{"compound": "Ni4ScP3", "space_group": "Pnma", "method": "ML-r²SCAN", "ħω_p [eV]": 2.7}
{"compound": "amorphous Si59Zr25Al16 oxide", "method": "ML-r²SCAN with HSE06's shift", "remark": "a learned potential made the glass; this method failed a lab check", "predicted Tauc optical gap [eV]": 5.8}
{"compound": "ReCa2NaN4", "space_group": "P21/m", "system": "Ca_Na center", "method": "ML-r²SCAN with HSE06 band edges", "remark": "further charges may be stable", "(+1/0) charge transition level above the VBM [eV]": 3.0}
{"compound": "amorphous HfO2-BaO-Y2O3 (22.1 mol% BaO and 5.3 mol% Y2O3, balance HfO2)", "method": "ML-r²SCAN", "remark": "a learned potential made the glass", "DC dielectric constant": 17}
{"compound": "ML PdS2 in contact with HfTe2", "method": "ML-r²SCAN+rVV10 with HSE06 band edges", "remark": "this method failed a lab check", "n-type Schottky barrier height [eV]": 0.9}
{"compound": "K3P(10-10) (P63/mmc)/BaSnO3(110) (Pm-3m) interface", "method": "ML-r²SCAN+rVV10 with HSE06 band edges", "valence band offset ΔEv (positive if lower in BaSnO3) [eV]": 2.8}
{"compound": "BeSn2O5", "space_group": "P42mc", "system": "Fe on Be's site", "method": "ML-r²SCAN with HSE06 band edges", "remark": "further charges may be stable", "(+1/0) charge transition level above the VBM [eV]": 2.7}
{"compound": "Ga0.75In0.25As/Ga0.5625In0.4375P heterojunction, coherently strained to (001)-oriented GaAs", "method": "ML-HSE06 with spin–orbit coupling", "remark": "this method failed a lab check", "valence band offset ΔEv (positive if lower in In0.4375Ga0.5625P) [eV]": 0.6}